Surrogate-model predictions

ML-predicted r²SCAN+rVV10 gives Im3̄m Cr(100) on top of I4₁/amd Mg₂NF(001) (remark: this method failed a lab check: work of separation) a work per unit area to separate the interface into two free surfaces of 2.17 J/m2.